Estimated by a model fitted to DFT

Calculations on the Mg-on-Zr substitution immediately neighbouring an extra N atom between lattice sites in baddeleyite (ZrO2) with ML-predicted HSE06 yield a binding energy with the Fermi level at the host's own trapped hole's level of 1.33 eV.
With estimated HSE06, we obtain for an O vacancy paired with a Cu interstitial in orthorhombic Si2N2O a binding energy (Fermi level at the conduction band's bottom) of 0.96 eV.